Machine-learning estimates, not calculations

Q: What does estimated HSE06 give for the Al_Hf substitutional defect and Cd at a site normally held by Hf on neighbouring sites in HfO2 (Pca21) (remark: shallow levels aren't counted)?
A: The -1/-3 charge-state transition energy above the VBM is 1.7 eV.

Q: What does estimated HSE06 give for Se on O's site next to interstitial K in HfZrO4 (Pc) (an ordered alloy) (remark: shallow levels aren't counted)?
A: The E(-1/-3) − E_VBM is 5.54 eV.

Q: What does ML-predicted HSE06 give for Cd on Si's site next to interstitial vanadium (V, which isn't a vacancy) in α-quartz SiO2 (P3221) (remark: shallow levels aren't counted)?
A: The (0/-) acceptor level above the valence band is 3.84 eV.

Q: What does surrogate HSE06 give for the Au_Si-Pd_Si complex in silicon (remark: shallow levels aren't counted)?
A: The transition level above valence band (-1/-2) is 1.08 eV.

Q: What does ML-HSE06 give for an extra Cl atom between lattice sites as a nearest neighbour of a single N atom replacing C in 4H-SiC (P63mc) (remark: shallow levels aren't counted)?
A: The thermodynamic +2/0 level above the valence band is 1.69 eV.

Q: What does ML-predicted HSE06 give for O on the As site paired with W replacing a Ga atom in zinc-blende GaAs (remark: shallow levels aren't counted)?
A: The thermodynamic +2/+1 level above the valence band is 0.69 eV.

Task: estimate the estimated HSE06 result for Re substituting for B paired with C at a site normally held by N at nearest-neighbour distance in c-BN (remark: shallow levels aren't counted).
Answer: thermodynamic charge transition level (0/-1) from the valence band 4.91 eV

Task: estimate the ML-HSE06 result for a complex of a C_i interstitial and interstitial hydrogen in wurtzite BeO (remark: shallow levels aren't counted).
Answer: thermodynamic +4/+3 level above the valence band 0.67 eV

Task: estimate the surrogate HSE06 result for the 1NN complex of substitutional Be on the Ti site with a vacancy on the Ti sublattice in anatase TiO2 (remark: shallow levels aren't counted).
Answer: ε(0/-2) above the valence band maximum 1.45 eV

Task: estimate the ML-predicted HSE06 result for a single Ni interstitial directly beside Li on the Al sublattice in α-Al2O3 (remark: shallow levels aren't counted).
Answer: transition level for -1/-2 relative to the VBM 5.46 eV

Task: estimate the estimated HSE06 result for the Hf_Mg-O_Mg complex in MgO (Fm-3m) (remark: shallow levels aren't counted).
Answer: thermodynamic charge transition level (-3/-4) from the valence band 6.47 eV

Task: estimate the ML-HSE06 result for C substituting for O paired with substitutional B on the Ge site at nearest-neighbour distance in quartz-type GeO2 (remark: shallow levels aren't counted).
Answer: transition level for +1/0 relative to the VBM 3.52 eV